Machine-learning estimates, not calculations

Task: estimate the ML-predicted hybrid DFT (HSE06) result for the phosphorus-vacancy pair (PHf–VO) in monoclinic HfO2 [No. 14] (remark: shallow levels aren't counted).
Answer: (-3/-4) charge transition level below the CBM 0.34 eV

Task: estimate the ML-hybrid DFT (HSE06) result for the boron-sodium pair (B_N–Na_i) in h-BN.
Answer: binding energy (EF at midgap, positive means attraction) 1.11 eV

Task: estimate the ML-predicted DFT (r2SCAN) result for chromium diffusing interstitially in rhombohedral LaAlO3 (q=+3).
Answer: migration barrier 1.91 eV

Task: estimate the ML-predicted hybrid DFT (HSE06) result for the niobium-scandium pair (NbAl–ScAl) in Al1 N1 (remark: shallow levels aren't counted).
Answer: (+1/0) charge transition level above the VBM 3.76 eV

Q: What does ML-DFT (r2SCAN) give for vacancy-assisted diffusion of substitutional molybdenum on silicon sites in 4H-SiC (q=+3)?
A: The migration barrier is 5.31 eV.

Task: estimate the ML-hybrid DFT (HSE06) result for the aluminum-zinc pair (AlTi–ZnTi) in tetragonal SrTiO3 [No. 140].
Answer: binding energy ((Al_Ti-Zn_Ti)^{-1} formed from Al_Ti^{-1} + Zn_Ti^{0}, positive means attraction) 0.3 eV

Q: What does ML-hybrid DFT (HSE06) give for the calcium-indium pair (Ca_In–In_i) in In1 P1?
A: The binding energy (EF at the CBM, positive means attraction) is 0.63 eV.

Task: estimate the surrogate hybrid DFT (HSE06) result for the aluminum-calcium pair (AlZn–CaZn) in Ga1 In1 O4 Zn1 [No. 10] (ordered arrangement of the alloy atoms).
Answer: binding energy (neutral defects, positive means attraction) 0.07 eV

Q: What does ML-estimated DFT (r2SCAN) give for tantalum diffusing interstitially in anatase TiO2 (q=+5)?
A: The migration barrier is 2.31 eV.

Q: What does ML-estimated hybrid DFT (HSE06) give for Sr on In's site next to interstitial F in bixbyite In2O3 [Ia-3]?
A: The binding energy ((Sr_In-F_i)^{+1} formed from Sr_In^{+1} + F_i^{0}, positive means attraction) is 0.91 eV.

Task: estimate the ML-predicted hybrid DFT (HSE06) result for Ge on Ga's site next to a vacancy of Ga in zinc-blende GaAs [F-43m].
Answer: binding energy ((Ge_Ga-Vac_Ga)^{0} formed from Ge_Ga^{+1} + Vac_Ga^{-1}, positive means attraction) 0.42 eV

Task: estimate the estimated hybrid DFT (HSE06) result for the arsenic-germanium pair (AsLa–GeLa) in hexagonal La2O3 (remark: shallow levels aren't counted).
Answer: (-5/-7) charge transition level above the VBM 4.97 eV

Q: What does ML-predicted hybrid DFT (HSE06) give for the aluminum-niobium pair (AlSc–NbSc) in bixbyite Sc2O3?
A: The binding energy ((Al_Sc-Nb_Sc)^{-1} formed from Al_Sc^{0} + Nb_Sc^{-1}, positive means attraction) is 0.22 eV.

Q: What does ML-estimated hybrid DFT (HSE06) give for the chlorine-nitrogen pair (ClC–NC) in cubic diamond (C)?
A: The binding energy ((Cl_C-N_C)^{+2} formed from Cl_C^{+1} + N_C^{+1}, positive means attraction) is 1.89 eV.

Task: estimate the estimated hybrid DFT (HSE06) result for the beryllium-titanium pair (BeW–TiW) in 2H-WSe2 (remark: shallow levels aren't counted).
Answer: (0/-1) charge transition level above the VBM 0.09 eV

Q: What does ML-predicted DFT (r2SCAN) give for fluorine diffusing interstitially in rock-salt TiC?
A: The migration barrier is 2.53 eV.